Compound & Space group & Functional & Plasma frequency [eV] \\
\hline
Ca$_{6}$TmMn$_{3}$Ge$_{9}$Rh$_{12}$ & P$\bar{4}$m2 & ML-DFT-r2SCAN & 2.3 \\
SiTaSe$_{4}$ & C2/m & ML-r²SCAN+rVV10 & 3.2 \\
PtPdCu$_{2}$ & I$\bar{4}$m2 & ML-DFT-r2SCAN & 5.7 \\
Sr5Al9Zn10Ga3 & Amm2 & ML-DFT-r2SCAN & 3.4 \\
Mn4Rh & I4/m & ML-DFT-r2SCAN & 3.1 \\
Ca$_{2}$MgAg$_{4}$In & P4/mmm & ML-DFT-r2SCAN & 5.8 \\
ScTaTi$_{4}$N$_{2}$ & P4/mmm & ML-DFT-r2SCAN & 3.3 \\
Zr$_{3}$V$_{7}$FeW & P4mm & ML-DFT-r2SCAN & 3.1 \\